These calculated values have been blurred a little, so none is exact.

The predicted three-dimensional migration energy for diffusion of the N(Si)-Va(Si) complex in 3C-silicon carbide (F4̄3m, singly negative, unpaired electrons: 2), using approximate DFT-r2SCAN, is about 6.00 eV.
In the case of beryllium occupying Ge or Si lattice sites at the interface of germanium on (110)-oriented silicon (0.8×10¹⁴/cm²), the segregation energy relative to bulk silicon from approximate DFT-r2SCAN is -1.3 eV.
Method: approximate DFT-HSE06; property: binding energy E_b (neutral pair from neutral constituents, energy cost of separating the pair); structure: a pair made of substitutional Te and substitutional C (Te(Si)–C(Si)) in silicon (Si); value: 0.6 eV.
Estimated dopant energy at the interface relative to that in bulk Al₀.₅Ga₀.₅As for the Si-for-Al or Si-for-Ga substitution at the heterointerface of Al₀.₅Ga₀.₅As on (001)-oriented GaAs (1.56×10¹⁴/cm²) (approximate DFT-r2SCAN): 0.0 eV.
In the case of AlOCl on MoSi2N4, the electron barrier from MoSi₂N₄ into AlOCl from approximate r²SCAN+rVV10 with HSE06 band edges is about 2.04 eV.
When the Cu(110)/single-layer MoSSe (Se side down) junction is treated with approximate r²SCAN+rVV10, the W_ad (unrelaxed) is 0.92 J/m^2.
The predicted metastable ε(−1/−2) − E_v for La on Zr's site next to interstitial H in monoclinic ZrO2 (P21/c), using approximate DFT-HSE06, is 3.1 eV.
For the InP/CdS interface on InP(110) (remark: this method failed a lab check: barrier for electrons), the electron barrier from InP into CdS at the approximate HSE06 + spin-orbit coupling level of theory is 0.03 eV.
